Approximate values from a learned model

We ran ML-r2SCAN+rVV10 on glassy In0.26As0.29Se0.45 (remark: a learned potential made the glass) and found that its ΔE_form is -0.32 eV/atom.
We ran ML-r2SCAN+rVV10 on glassy Ge0.11Si0.28P0.18S0.43 (remark: a learned potential made the glass) and found that its ΔE_form is -0.32 eV/atom.
When glassy AlLaOxNy (Al:La = 52:48, O:N = 28:72) is calculated with ML-r2SCAN+rVV10 (remark: a learned potential made the glass), the ΔE_form is -2.02 eV/atom.
When glassy Te0.43Si0.4Hf0.17O2 is calculated with ML-r2SCAN+rVV10 (remark: a learned potential made the glass), the ΔE_form is -2.27 eV/atom.
We ran ML-r2SCAN+rVV10 on glassy Hf0.59Al0.33Zr0.08O1.835 (remark: a learned potential made the glass) and found that its ΔE_form is -3.58 eV/atom.
We ran ML-r²SCAN on amorphous Co77La13N5B5 (remark: a learned potential made the glass) and found that its ΔE_form is 0.02 eV/atom.
We ran ML-r2SCAN+rVV10 on amorphous In44Al27Mg17Zn12 oxide (remark: a learned potential made the glass) and found that its ΔE_form is -2.31 eV/atom.
When amorphous Te65Si14B21 is calculated with ML-r²SCAN (remark: a learned potential made the glass), the ΔE_form is 0.03 eV/atom.
When non-crystalline W0.57Al0.22Mo0.21 is calculated with ML-r²SCAN (remark: a learned potential made the glass), the ΔE_form is 0.25 eV/atom.
When non-crystalline Co0.43Fe0.38Hf0.11Zr0.08 is calculated with ML-r²SCAN (remark: a learned potential made the glass), the ΔE_form is -0.03 eV/atom.
We ran ML-r2SCAN+rVV10 on glassy Ta0.43La0.35Zn0.22O1.82 (remark: a learned potential made the glass) and found that its ΔE_form is -3.12 eV/atom.
When amorphous Zr62B32Nb6 is calculated with ML-r²SCAN (remark: a learned potential made the glass), the ΔE_form is -0.22 eV/atom.
When amorphous H22Sb14Se64 is calculated with ML-r2SCAN+rVV10 (remark: a learned potential made the glass), the ΔE_form is -0.11 eV/atom.
When glassy Ge0.32Sb0.24Te0.34S0.1 is calculated with ML-r2SCAN+rVV10 (remark: a learned potential made the glass), the ΔE_form is 0.04 eV/atom.
When glassy B0.53Ge0.29Si0.18O1.735 is calculated with ML-r2SCAN+rVV10 (remark: a learned potential made the glass), the ΔE_form is -2.35 eV/atom.
We ran ML-r2SCAN+rVV10 on amorphous Hf47Zr44Ta9 oxide (remark: a learned potential made the glass) and found that its ΔE_form is -3.64 eV/atom.